# Learned estimates of DFT results for possibly hypothetical materials

## cubic NbRuSb (110)/cubic Li2S (110) heterostructure
ML-r²SCAN+rVV10 with HSE06 band edges results
valence offset (film less substrate): 2.68 eV

## orthorhombic BaPdS2 (010)/cubic ZnSe (111)A heterostructure, fit 2
ML-r²SCAN+rVV10 with HSE06 band edges results
valence offset (film less substrate): -0.30 eV

## tetragonal BaO2 (001)/1:2 ordered perovskite Ba3MgNb2O9 (01-11) heterostructure
ML-r²SCAN+rVV10 with HSE06 band edges results
valence offset (film less substrate): 0.96 eV

## cubic KCl (100)/trigonal ThCu2P2 (10-11) heterostructure
ML-r²SCAN+rVV10 with HSE06 band edges results
valence offset (film less substrate): -4.27 eV